# ML estimates for possibly hypothetical materials (not first-principles results)

[ML-r2SCAN+rVV10] Tl(0001) contact to 1L MoSe₂: work of separation without relaxation = 0.5 J/m2
[ML-r2SCAN+rVV10 with HSE06 band edges] GaSeCl in Pnnm, Ga-site vacancy (remark: further charges may be stable): (0/1−) CTL above the VBM = 1.5 eV